Within ML-r2SCAN meta-GGA, Ca on InGaP2(110) is found to have an interfacial energy per unit area (γ_int) of -2.99 J m-2.
TaNi2/α-Ga2O3(0001) was studied in ML-r2SCAN meta-GGA, where its interfacial energy per unit area (γ_int) equals -0.02 J m-2.
Within ML-r2SCAN meta-GGA, NiAs/Ge(100) is found to have an interfacial energy per unit area (γ_int) of 0.84 J m-2.
MgRh/GaSb(100) was studied in ML-r2SCAN meta-GGA, where its interfacial energy per unit area (γ_int) equals -0.04 J m-2.
Within ML-r2SCAN meta-GGA, Ti4P3 on Ge(001) is found to have an interfacial energy per unit area (γ_int) of 1.13 J m-2.
WC/InGaAs2(110) was studied in ML-r2SCAN meta-GGA, where its interfacial energy per unit area (γ_int) equals 2.49 J m-2.
Within ML-r2SCAN meta-GGA, HfRu on In2AsP(001) is found to have an interfacial energy per unit area (γ_int) of 0.67 J m-2.
Within ML-r2SCAN meta-GGA, MoN/diamond(100) is found to have an interfacial energy per unit area (γ_int) of 0.99 J m-2.
TaGe2/InAs(110) was studied in ML-r2SCAN meta-GGA, where its interfacial energy per unit area (γ_int) equals 1.18 J m-2.
Zr/InP(100) was studied in ML-r2SCAN meta-GGA, where its interfacial energy per unit area (γ_int) equals -2.19 J m-2.
Within ML-r2SCAN meta-GGA, Mo2C/InAlAs2(110) is found to have an interfacial energy per unit area (γ_int) of 1.68 J m-2.
RuGa on BeTe(001) was studied in ML-r2SCAN meta-GGA, where its interfacial energy per unit area (γ_int) equals 0.85 J m-2.
Within ML-r2SCAN meta-GGA, Ni2Si/In2AsP(110) is found to have an interfacial energy per unit area (γ_int) of 1.30 J m-2.
Within ML-r2SCAN meta-GGA, Fe5Si3/GaN(000-1) is found to have an interfacial energy per unit area (γ_int) of 2.36 J m-2.
ZrN on ZnO(0001) was studied in ML-r2SCAN meta-GGA, where its interfacial energy per unit area (γ_int) equals -2.34 J m-2.
Ti3Rh5/AlGaAs2(001) was studied in ML-r2SCAN meta-GGA, where its interfacial energy per unit area (γ_int) equals 0.87 J m-2.
Within ML-r2SCAN meta-GGA, Ta3Sn/GaP(110) is found to have an interfacial energy per unit area (γ_int) of 0.61 J m-2.
Within ML-r2SCAN meta-GGA, CoSi2 on CdTe(110) is found to have an interfacial energy per unit area (γ_int) of 1.57 J m-2.
YRh2 on CdTe(110) was studied in ML-r2SCAN meta-GGA, where its interfacial energy per unit area (γ_int) equals 0.23 J m-2.
ScGa2 on InGaP2(001) was studied in ML-r2SCAN meta-GGA, where its interfacial energy per unit area (γ_int) equals 0.12 J m-2.
Within ML-r2SCAN meta-GGA, Tb on ZnO(000-1) is found to have an interfacial energy per unit area (γ_int) of -7.10 J m-2.
NbGa3/Si(111), with Te segregated at the interface was studied in ML-r2SCAN meta-GGA, where its interfacial energy per unit area (γ_int) equals 1.19 J m-2.
Re/Si(111) was studied in ML-r2SCAN meta-GGA, where its interfacial energy per unit area (γ_int) equals 0.86 J m-2.
Within ML-r2SCAN meta-GGA, YPd3/AlGaAs2(001) is found to have an interfacial energy per unit area (γ_int) of 0.32 J m-2.
Within ML-r2SCAN meta-GGA, ErAs/ZnTe(001) is found to have an interfacial energy per unit area (γ_int) of 0.31 J m-2.
Within ML-r2SCAN meta-GGA, Nb4N5/InAlAs2(001) is found to have an interfacial energy per unit area (γ_int) of 1.43 J m-2.
NbC/GaAs(110) was studied in ML-r2SCAN meta-GGA, where its interfacial energy per unit area (γ_int) equals 0.81 J m-2.
YTe/ZnO(10-10) was studied in ML-r2SCAN meta-GGA, where its interfacial energy per unit area (γ_int) equals -2.86 J m-2.
Sc5Si3/AlGaN2(10-10) was studied in ML-r2SCAN meta-GGA, where its interfacial energy per unit area (γ_int) equals -0.23 J m-2.
TiIr on InP(110) was studied in ML-r2SCAN meta-GGA, where its interfacial energy per unit area (γ_int) equals 0.50 J m-2.
Rh2Si/CdS(0001) was studied in ML-r2SCAN meta-GGA, where its interfacial energy per unit area (γ_int) equals 1.18 J m-2.
Ca5Ge3/Si(110), with Sb segregated at the interface was studied in ML-r2SCAN meta-GGA, where its interfacial energy per unit area (γ_int) equals 0.15 J m-2.